Estimated by a model fitted to DFT

[ML-r2SCAN+rVV10] cubic CuCl(110)/monoclinic PbTi₃O₇(100) interface: work of separation = 0.6 J/m²
[ML-r2SCAN+rVV10] B-terminated MoB₂(0001) (rhombohedral MoB₂ type)–CuZn(110) interface (remark: this method has passed no lab check, and failed one on pairs that react): work of separation = 2.9 J/m²
[ML-r2SCAN+rVV10] cubic CoSi(111)/tetragonal CoSn₂(100) interface: work of separation = 2.5 J/m²
[ML-r2SCAN+rVV10] tetragonal AgTaF₆(001)/tetragonal ZnP₂(001) interface: work of separation = 0.8 J/m²